Machine-learned estimates follow: all values approximate what the named method would give, and none is a calculation or measurement. Some random noise has been added.

Applied to the yttrium-titanium pair (Y(Ge)–Tiᵢ) in α-Ge, ML-HSE06 gives the pairing energy (neutral defects, energy cost of separating the pair) as about 2.0 eV.
Note on a pair made of a substitutional iron dopant and a substitutional gallium dopant in Ge: binding energy (energy cost of separating the pair) for neutral defects with ML-HSE06 is about 0.1 eV.
The ML-r2SCAN+rVV10 result for the separation energy per unit area (after relaxation, impurity kept on the side that minimizes the energy) of an interface holding H impurities at 6.9e14 cm⁻² between Be (0001) and B-terminated TaB2 (0001) (aluminium diboride type) (remark: this method has passed no lab check, and failed one on pairs that react) is 0.8 J/m2.
Question: For O-site P paired with a Zr interstitial in θ-Al$_{2}$O$_{3}$, what is the binding energy (positive if bound) for neutral defects in ML-HSE06? Answer: about 5.1 eV.
For the Bi–Pt complex (Bi_{Ge}–Pt_{i}) in diamond-cubic Ge (Fd-3m, No. 227), the ML-HSE06 binding energy Eb (> 0 is attractive) for neutral defects is about 0.6 eV.
This section concerns diamond cubic Si (Fd-3m) containing one Ta atom in an interstitial position attached to the dopant-decorated vacancy N4V, whose trapping energy (energy released when the neutral cluster binds one more neutral interstitial) in ML-HSE06 is 0.49 eV.
Based on ML-HSE06, the interstitial binding energy (relative to the existing neutral cluster and a distant neutral interstitial, positive if bound) for the Ta_i defect attached to a vacancy whose nearest neighbours include three Al in α-germanium is estimated at 2.5 eV.
Question: For the V3Ge (relaxed from COD 1538974)/Ge (110) interface with interstitial Cr (remark: an idealized interface), what is the bulk-to-interface segregation energy in ML-r2SCAN? Answer: -3.3 eV.
The ML-r2SCAN+rVV10 result for the relaxed work of separation (impurity left on the energetically preferred surface) of an overlayer of Bi (0001) on YB6 (111) (calcium hexaboride type) with an amount of S equivalent to 0.43 ML at the buried interface (remark: this method has passed no lab check, and failed one on pairs that react) is 0.35 J/m2.
Checked the ML-r2SCAN+rVV10 relaxed work of separation (impurity left on the energetically preferred surface) for Ta (110) in contact with YAlO3 (100) (orthorhombic perovskite type) across an interface containing 1.2e15 atoms/cm² of N (remark: this method failed a lab check: a work of adhesion's change between two substrates) and got about 2.02 J/m2.
In ML-HSE06, the binding energy E<sub>b</sub> (neutral defects, positive if bound) associated with the ruthenium–nickel complex (Ru<sub>Si</sub>–Ni<sub>i</sub>) in zinc-blende Si<sub>0.5</sub>Ge<sub>0.5</sub> (F-43m, chemically ordered alloy) is about 1.3 eV.
In this work, the pair binding energy (energy released on pairing) for neutral pair from neutral constituents for an Al_Si-Al_i pair in zincblende SiGe (F-43m, modeled as an ordered alloy) at the ML-HSE06 level is 2.0 eV.
For the separation energy per unit area (after relaxation, impurity kept on the side that minimizes the energy) of the interface between W (110) and Ta-terminated TaN (10-12) (tungsten carbide structure) containing Al at 0.75 monolayer coverage (remark: not checked against measurements), ML-r2SCAN yields 3.5 J/m2.
ML-r2SCAN | the Sb (0001)-on-Ti-terminated Ti2SnC (0001) (211 MAX type) interface carrying Zr at a dose of 2.9e14 cm^-2 (remark: not checked against measurements) | work of adhesion (energy per area to part the interface into relaxed surfaces, leaving the impurity where the energy is lower) | 3.1 J/m2
Going by ML-HSE06, the vacancy-dopant cluster binding energy (amount by which the neutral cluster lies below all its isolated neutral parts) for the vacancy-dopant cluster Si3CV in diamond-cubic Ge (Fd-3m) should be -0.2 eV.
Note on In on the Si sublattice at the interface of Er5Si3 on SiGe (100) (remark: an idealized interface): minimum segregation energy (interface minus semiconductor interior, at the most favourable site) with ML-r2SCAN is -1.3 eV.
The ML-r2SCAN number for the relaxed adhesion energy (work per area to split the interface, minimized over which surface keeps the impurity) of the Ag (111)-on-Ru-terminated RuSi (111) (caesium chloride type) interface carrying F at an areal density of 6.8 nm^-2 (remark: not checked against measurements) is 0.87 J/m2.
